ML-r2SCAN gives Mg$_{2}$IrAl$_{3}$ (R$\bar{3}$m, #166) a predicted band gap of 0.00 eV.
ML-r2SCAN predicts that Ca$_{12}$Sn$_{3}$PbO$_{16}$ (P1, #1) has a mean electron mass of 0.66 electron masses.